Approximate values from a learned model for possibly hypothetical materials:

strontium europium arsenide SrEu2As2 (I-42m)
functional: ML-r²SCAN and HSE06
static dielectric constant ε0: 19

LiMg2Ga2 intermetallic (P4/mbm)
functional: ML-GGA-PBEsol
estimated electronic band gap: 0.0 eV

cesium tantalum vanadium antimonide Cs9TaV2Sb24 (P4/mmm)
functional: ML-r²SCAN and r²SCAN+rVV10
optical permittivity ε_opt: 10

a-W0.6Ti0.4O2.6
functional: ML-r²SCAN with HSE06's shift
remark: a learned potential made the glass; this method failed a lab check
estimated Tauc bandgap Eg: 4.0 eV

Cs2KLaSO6 (C2/c), (010) surface
functional: ML-r²SCAN
IP: 3.3 eV

InGaAs2/In0.6Be0.4O1.3 interface
functional: ML-r²SCAN with hybrid band edges
remark: a learned potential made the glass; this method failed a lab check
CBO (insulator relative to the semiconductor): 0.3 eV

copper cobalt selenide CuCo2Se3 (R3m), (10-17) slab
functional: ML-r²SCAN+rVV10
surface energy per unit area: 0.8 J m-2

HgCdTe (25% Hg)/CdSe heterostructure grown on CdTe(001)
functional: ML-HSE06 with spin–orbit coupling
remark: this method failed a lab check
CBO (second layer relative to the first layer): -0.3 eV

a-La0.32S0.31Ge0.24Se0.13
functional: ML-r²SCAN+D3
remark: a learned potential made the glass
estimated band gap (tail states excluded): 2.2 eV

bismuth iron telluride Bi2FeTe5 (P2/m)
functional: ML-r²SCAN+rVV10
shear elastic modulus: 14 GPa

Al2SiTe (I-42d), substitutional fluorine impurity at the tellurium site (FTe)
functional: ML-HSE
remark: further charges may be stable
transition level ε(−/0) measured from the VBM: 1.1 eV

P-62m TaN(11-20) on R-3m BaTiF6(11-20)
functional: ML-r²SCAN+rVV10 with HSE06 band edges
remark: this method failed a lab check
electron barrier height: 1.3 eV

a-P0.89W0.11Ox
functional: ML-r²SCAN+rVV10
remark: a learned potential made the glass
Young's modulus of elasticity: 52 GPa

barium lanthanum chromium oxide BaLaCr2O8 (C2)
functional: ML-r²SCAN+U
heat of formation: -2.6 eV per atom

Tl2SrCu6O2(AsO4)4 (C2)
functional: ML-HSE
estimated electronic band gap: 3.0 eV

Rb2SrMgBi2 intermetallic (Pmc21)
functional: ML-r²SCAN+rVV10
bulk elastic modulus: 21 GPa

Zr(0001)/Sr3Ti2O7(001)
functional: ML-r²SCAN+rVV10
remark: this method failed a lab check
work of separation W_sep: 1.7 J m-2

SrHf0.25Ti0.75O3/YSc0.5Lu0.5O3 on KTaO3(001)
functional: an ML model of a dielectric-dependent hybrid with spin–orbit coupling
remark: this method failed a lab check
CBO (second layer relative to the first layer): 3.2 eV

Li7UCrBiO9 (R3)
functional: ML-r²SCAN+U
remark: without LO-TO splitting
highest Γ-point phonon frequency: 687 cm-1

amorphous Ni0.67B0.19Fe0.14 alloy
functional: ML-r²SCAN
remark: a learned potential made the glass
volumetric mass density: 8.3 g/cm^3

copper molybdenum oxide Cu2MoO3 (P21), (11-1) slab
functional: ML-r²SCAN
work function: 4.7 eV

O-terminated diamond(110) with a PtBi overlayer
functional: ML-r²SCAN
areal energy density of the interface: 2.1 J m-2

Zr5Te6(10-10) contact on BaBiO3(10-1)
functional: ML-r²SCAN+rVV10 with HSE06 band edges
remark: this method failed a lab check
electron barrier height: -0.3 eV

Li2BaGeSe2S2 (C2)
functional: ML-r²SCAN+rVV10
hole effective mass: 0.9 m₀